Estimates, from a fitted model

Columns: ML-estimated band-gap energy [eV]; ML-estimated volume per atom [Å³]; ML-estimated incompressibility [GPa]; ML-estimated Debye characteristic temperature [K]
Rb0.04Cs0.96PbI3 | 1.9 45.9 12.2 100
Ag0.95Li0.05AlSe2 | 2.6 23.9 57 210
Cd2InSbSe5 | 1.7 26.5 37.1 180
Si0.6Ge0.4O2 | 7.1 12.73 44.2 480
Nd1.2Sm0.8O3 (space group P-3m1) | 4.7 15.33 140 370
NaIn0.98La0.02O2 (space group R-3m) | 3.9 12.33 103 460
SrMg0.9Ag0.1O4 | 2.6 12.44 88 460
SnTe3Zn | 0.8 32.3 26.8 170
Rb2Hg3F1.2I6.8 | 2.5 39.2 13.7 96
Cu3NbS3.94Se0.06 | 2.6 20.4 43.1 290
La0.41Tl0.0009In0.0291Ga0.56N | 2.7 14.07 149 450
C6Mn4O12S (space group I-43m) | 4.0 12.69 70 410
BaGa2Te4 (space group Imma) | 1.3 34.6 24.0 170
Na3Dy0.9Er0.1Cl6 | 6.2 25.4 20.8 230
TaAgSe2O1.75Cl5.25 | 2.2 24.4 15.3 150
Cu9F8Gd3H19S19 | 2.0 14.40 35.6 270
ZnRh2Se4 | 1.0 20.0 95 260
Cd0.4ZnHg2Te5Fe1.6 | 0.73 28.7 38.7 170
AuCsF3 | 2.0 19.78 26.9 160
BaK2S4Si | 4.2 27.1 26.9 230
AsCu3Te3 | 0.76 23.3 34.9 170
AgS2Tl | 1.3 25.0 45.5 170
ZnCr0.8S0.2O4 (space group Pnma) | 2.3 12.85 67 410
S7Si3V2 | 1.5 18.99 45.3 350
GaPrSr2Te5 | 1.2 33.2 34.3 180
Li0.2K0.8AsSe2 | 1.8 28.5 17.1 170
ErGeKS4 | 3.1 25.0 28.9 230
AlP(TeO4)2 | 4.7 13.11 48.1 370
CsLa2VO6 | 3.4 17.54 64 290
PbB2O2.25S0.75F2 (space group P31m) | 4.4 11.92 62 350
CuAuCl5 | 1.6 24.8 15.8 150
K0.97Cs0.03LaCO4 | 6.2 14.76 64 360